Machine-learning estimates, not calculations

When TiSi$_2$(001) (Fddd)/rhombohedral B$_{13}$C$_2$(0001) is calculated with ML-estimated r²SCAN+rVV10, the interface separation energy is 3.5 J/m².